* intermetallic MgTiZn4 in Pmmm: ML-r2SCAN Fermi-level density of states 0.396 per eV per atom
* intermetallic In3Co8Mo2Pd3 in I4/mmm: ML-r2SCAN Fermi-level density of states 0.513 per eV per atom
* intermetallic YPtAl3 in I4mm: ML-r2SCAN Fermi-level density of states 0.402 per eV per atom
* intermetallic MgCu24Al7 in Imm2: ML-r2SCAN Fermi-level density of states 0.288 per eV per atom
* In3Cu2Ga7 in R-3m: ML-r2SCAN Fermi-level density of states 0.352 per eV per atom
* MnAlZrTe3 (manganese aluminum zirconium telluride) in Cmcm: ML-r²SCAN+rVV10 Fermi-level density of states 0.324 per eV per atom
* LaNiCuAs2 (lanthanum nickel copper arsenide) in P4/nmm: ML-r2SCAN Fermi-level density of states 0.289 per eV per atom
* intermetallic Y21Mg3Ag8 in P4/nbm: ML-r2SCAN Fermi-level density of states 0.93 per eV per atom